Ca2Co3Ir3B4 (P2/m) / ML-r2SCAN / interband ε2 at 0.75 eV 29.3
CaIn3V2 (P6/mmm) / ML-r2SCAN / stiffness matrix element C44 46.7 GPa